Machine-learning estimates, not calculations

c-In2O3, (V_O–Zn_In) defect complex
functional: ML-HSE
association energy (energy released on pairing) for Zn_In[0] + V_O[2+] → (Zn_In-V_O)[2+]: 0.85 eV

diamond-cubic Ge (space group Fd-3m), (Te_Ge–Sn_Ge) defect complex
functional: surrogate HSE
association energy (energy released on pairing) for neutral pair from neutral constituents: 0.06 eV

HfO2 (space group Pca21), B on Hf's site next to interstitial Mn
functional: ML-predicted HSE
association energy (energy released on pairing) for B_Hf[-] + Mn_i[2+] → (B_Hf-Mn_i)[+]: 2.28 eV

2H-WS2 (space group P63/mmc), Mo on W's site next to Y on W's site
functional: surrogate HSE
association energy (energy released on pairing) for Mo_W[0] + Y_W[2-] → (Mo_W-Y_W)[2-]: -0.1 eV

hexagonal La2O3, (Na_i–H_i) defect complex
functional: ML-estimated HSE
association energy (energy released on pairing) for neutral pair from neutral constituents: 3.7 eV

β-Si3N4 (space group P63/m), Hf on Si's site next to Y on Si's site
functional: estimated HSE
association energy (energy released on pairing) for Hf_Si[0] + Y_Si[0] → (Hf_Si-Y_Si)[0]: 0.24 eV

zinc blende Si0.5Ge0.5 (space group F-43m), (Sn_Ge–S_Si) defect complex, an ordered alloy
functional: ML-predicted HSE
association energy (energy released on pairing) for neutral pair from neutral constituents: 0.32 eV

zincite (ZnO), (Fe_i–Lu_Zn) defect complex
functional: estimated HSE
remark: shallow levels aren't counted
(2+/+) double donor level above the valence band: 1.93 eV

wurtzite AlN, (Te_N–O_N) defect complex
functional: ML-predicted HSE
remark: shallow levels aren't counted
(3+/2+) triple donor level above the valence band: 0.14 eV

anatase TiO2, (Ni_i–F_i) defect complex
functional: ML-estimated HSE
remark: shallow levels aren't counted
(3+/2+) triple donor level above the valence band: 0.62 eV

tetragonal SnO, interstitial W diffusion, 2+ charge state
functional: surrogate r²SCAN
migration barrier: 1.13 eV

cubic Y2O3, (Li_i–Zn_Y) defect complex
functional: ML-estimated HSE
association energy (energy released on pairing) for Zn_Y[+] + Li_i[+] → (Zn_Y-Li_i)[2+]: 0.4 eV

TiC (space group Fm-3m), Au migration by the vacancy mechanism, rock-salt, on Ti's site, paired with a vacancy of Ti
functional: estimated r²SCAN
migration barrier: 5.22 eV

HfSiO4 (space group I41/amd), As on Hf's site next to Fe on Si's site
functional: surrogate HSE
remark: shallow levels aren't counted
(-/2-) double acceptor level above the valence band: 4.01 eV

ZB GaAs, (Sr_Ga–Si_As) defect complex
functional: ML-predicted HSE
association energy (energy released on pairing) for neutral pair from neutral constituents: 0.67 eV

CaF2 (space group Fm-3m), (Zr_Ca–Ba_Ca) defect complex
functional: surrogate HSE
remark: shallow levels aren't counted
(2+/+) double donor level above the valence band: 6.67 eV

monoclinic Ga2O3, (Cr_i–Ca_Ga) defect complex
functional: estimated HSE
remark: shallow levels aren't counted
(0/-) acceptor level below the conduction band: 0.06 eV

fluorite-type CoSi2, migration of the Ni_Co–V_Co pair
functional: estimated r²SCAN
migration barrier: 2.57 eV

rutile GeO2 (space group P42/mnm), Na on Ge's site next to Zr on Ge's site
functional: ML-HSE
association energy (energy released on pairing) for neutral pair from neutral constituents: 0.35 eV

α-Al2O3 (space group R-3c), Li on Al's site next to interstitial K
functional: ML-HSE
association energy (energy released on pairing) for Fermi level at the conduction band minimum: 0.79 eV

diamond cubic Si, (Mn_i–Bi_Si) defect complex
functional: ML-HSE
association energy (energy released on pairing) for neutral pair from neutral constituents: 0.44 eV

ordered Hf0.5Zr0.5O2 (space group Pc), (N_i–W_Hf) defect complex, an ordered alloy
functional: ML-predicted HSE
remark: shallow levels aren't counted
(4+/3+) transition level above the valence band: 1.49 eV

rhombohedral perovskite AlLaO3, (Hf_Al–Be_La) defect complex
functional: ML-predicted HSE
remark: shallow levels aren't counted
(+/0) donor level below the conduction band: 4.74 eV

zinc blende InP (space group F-43m), (Mn_i–S_P) defect complex
functional: surrogate HSE
remark: shallow levels aren't counted
(2+/+) double donor level above the valence band: 0.61 eV